# ML estimates for known or invented materials (not simulated directly)

Q: What does ML-r²SCAN+rVV10 give for C₁₂H₈Cl₂BeN₄S₂ (P1̄)?
A: The rigidity modulus is 5.7 GPa.

Task: estimate the ML-DFT (r2SCAN) result for the lanthanum gadolinium oxide La₁₃Gd₃O₂₄ (P1).
Answer: rigidity modulus 44.3 GPa